| compound | symmetry | system | theory | remark | transition level above valence band (0/-1) [eV] |
|---|---|---|---|---|---|
| AlVO4 | I-4 | substitutional Ni impurity at the vanadium site (Ni_V) | ML-HSE06 | further charges may be stable | 2.31 |
| CaS | Fm-3m | substitutional Ga impurity at the Ca site (GaCa) | ML-r2SCAN+rVV10 with HSE06 band edges | further charges may be stable | 2.26 |
| Ba2LaSbO6 | P2/c | Cl on O's site | ML-HSE06 | further charges may be stable | 4.15 |
| ScAl7N8 | Cm | substitutional Mg impurity at the Sc site (MgSc) | ML-r2SCAN with HSE06 band edges | further charges may be stable | 1.14 |
| Li4Ta3NbO12 | R3 | interstitial H (H_i) | ML-HSE06 | further charges may be stable | 4.71 |
| ZrNI | R-3m | substitutional Si impurity at the Zr site (SiZr) | ML-DD-RSH-CAM | further charges may be stable | 1.68 |
| BaCaSn | Pnma | In on Sn's site | ML-r2SCAN with HSE06 band edges | further charges may be stable | 0.32 |
| BaSi(PO4)2 | C2/m | K on Ba's site | ML-r2SCAN with HSE06 band edges | further charges may be stable | 1.26 |
| LiInGeS4 | I-4 | In-on-Ge antisite defect (InGe) | ML-HSE06 | further charges may be stable | 0.75 |
| Sr2GaSiP | P2_1/m | substitutional Mg impurity at the Ga site (MgGa) | ML-HSE06 | further charges may be stable | 0.01 |
| HfO2 | P2_1/c | substitutional Ta impurity at the Hf site (TaHf) | ML-r2SCAN | further charges may be stable | 4.96 |
| MgCdGe2As4 | I-4 | Li on Cd's site | ML-HSE06 | further charges may be stable | 0.01 |